Machine-learning estimates, not calculations

formula, space group, system, functional, migration barrier [eV]
HfO2, Pca21, "Pd migration by the interstitial mechanism, polar orthorhombic, charge 0", ML-predicted DFT (r2SCAN), 1.22